Machine-learning estimates, not calculations

With ML-estimated r²SCAN+rVV10, we obtain for ZnWO4(110) with a Pd(100) overlayer (remark: this method failed a lab check: work of separation) an interfacial work of separation of 1.4 J m⁻².
With ML-estimated r²SCAN+rVV10, we obtain for the C-terminated Ti3AlC(001)/Ru(0001) interface (remark: this method has passed no lab check, and failed one on pairs that react) an interfacial work of separation of 4.5 J m⁻².
With ML-estimated r²SCAN+rVV10, we obtain for the Ta2Si(112)/Pd(111) interface (remark: this method has passed no lab check, and failed one on pairs that react) an interfacial work of separation of 4.5 J m⁻².
With ML-estimated r²SCAN+rVV10, we obtain for Te2SO7(010) with a TiRe(110) overlayer (remark: this method failed a lab check: work of separation) an interfacial work of separation of 0.9 J m⁻².
With ML-estimated r²SCAN+rVV10, we obtain for ZnTe(110) with a LaCuO3(10-14) overlayer (remark: this method failed a lab check: work of separation) an interfacial work of separation of 0.8 J m⁻².
Calculations on SrSn(111) with a RuB2(110) overlayer with ML-estimated r²SCAN+rVV10 yield an interfacial work of separation of 2 J m⁻².
With ML-estimated r²SCAN+rVV10, we obtain for BaS3(001) with a LiOH(001) overlayer an interfacial work of separation of 0.2 J m⁻².
Calculations on Pbam Ti9Se2(100) on Pm-3n Mo3Si(110) with ML-estimated r²SCAN+rVV10 yield an interfacial work of separation of 4.8 J m⁻².
With ML-estimated r²SCAN+rVV10, we obtain for TiO2(101) [I4_1/amd] with a SrCaSn(100) overlayer an interfacial work of separation of 1.3 J m⁻².
With ML-estimated r²SCAN+rVV10, we obtain for HfH2(112) with an Au(111) overlayer an interfacial work of separation of 2.7 J m⁻².
With ML-estimated r²SCAN+rVV10, we obtain for the ZrN(001)/CuAu(101) interface (remark: this method has passed no lab check, and failed one on pairs that react) an interfacial work of separation of 2.3 J m⁻².
Calculations on Mo(111) with a Co2MnAl(110) overlayer with ML-estimated r²SCAN+rVV10 yield an interfacial work of separation of 4.3 J m⁻².
Calculations on cubic ZnS(110) with a HfRu(100) overlayer with ML-estimated r²SCAN+rVV10 (remark: this method failed a lab check: work of separation) yield an interfacial work of separation of 2.3 J m⁻².
With ML-estimated r²SCAN+rVV10, we obtain for Cu(100) with a Hf3AlN(001) overlayer an interfacial work of separation of 3.3 J m⁻².
Calculations on HgPo(100) with a TaNi3(010) overlayer with ML-estimated r²SCAN+rVV10 yield an interfacial work of separation of 3.2 J m⁻².
Calculations on I4/mcm CuAl2(211) on Pbcm PbO(100) with ML-estimated r²SCAN+rVV10 (remark: this method failed a lab check: work of separation) yield an interfacial work of separation of 0.6 J m⁻².
Calculations on Cu6Sn5(001) with a MnAl(001) overlayer with ML-estimated r²SCAN+rVV10 yield an interfacial work of separation of 2.7 J m⁻².
Calculations on Rb2ZnCl4(001) with a TmMg(100) overlayer with ML-estimated r²SCAN+rVV10 (remark: this method failed a lab check: work of separation) yield an interfacial work of separation of 0.6 J m⁻².
With ML-estimated r²SCAN+rVV10, we obtain for BaHBr(001) with a Bi12GeO20(100) overlayer an interfacial work of separation of 0.4 J m⁻².
With ML-estimated r²SCAN+rVV10, we obtain for AgCoO2(0001) with a TaRu(110) overlayer (remark: this method failed a lab check: work of separation) an interfacial work of separation of 2.7 J m⁻².
Calculations on Pm-3m SrTiO3(100) on P21/m HfSe3(001) with ML-estimated r²SCAN+rVV10 yield an interfacial work of separation of 0.5 J m⁻².
Calculations on ScPtSb(110) with a BaHI(001) overlayer with ML-estimated r²SCAN+rVV10 yield an interfacial work of separation of 0.3 J m⁻².
With ML-estimated r²SCAN+rVV10, we obtain for Ni(111) on TiC(110) (rock salt structure) (remark: this method has passed no lab check, and failed one on pairs that react) an interfacial work of separation of 4.8 J m⁻².
With ML-estimated r²SCAN+rVV10, we obtain for Fd-3m LuRh2(110) on P21 HfZrO4(001) [ferroelectric hafnia (100)] (remark: this method failed a lab check: work of separation) an interfacial work of separation of 2.4 J m⁻².
Calculations on AgBr(100) with a ScPt(110) overlayer with ML-estimated r²SCAN+rVV10 (remark: this method failed a lab check: work of separation) yield an interfacial work of separation of 1.4 J m⁻².
Calculations on Pm-3n Mo3Ga(110) on C2/c Pd5B2(100) with ML-estimated r²SCAN+rVV10 yield an interfacial work of separation of 4.2 J m⁻².
With ML-estimated r²SCAN+rVV10, we obtain for Ho(10-11) with a Lu(0001) overlayer an interfacial work of separation of 2.4 J m⁻².
Calculations on TaVO5(010) with a Mo3Si(111) overlayer with ML-estimated r²SCAN+rVV10 (remark: this method failed a lab check: work of separation) yield an interfacial work of separation of 2.3 J m⁻².
Calculations on ThOTe(001) with a Ca3BiN(110) overlayer with ML-estimated r²SCAN+rVV10 yield an interfacial work of separation of 0.6 J m⁻².
With ML-estimated r²SCAN+rVV10, we obtain for Ba2HfS4(001) with a cubic C(110) overlayer an interfacial work of separation of 0.9 J m⁻².
With ML-estimated r²SCAN+rVV10, we obtain for tetragonal HfO2(100) with a Hf3Si2(100) overlayer (remark: this method failed a lab check: work of separation) an interfacial work of separation of 2.1 J m⁻².
With ML-estimated r²SCAN+rVV10, we obtain for TaB2(0001) with a Fe2B(101) overlayer an interfacial work of separation of 4.9 J m⁻².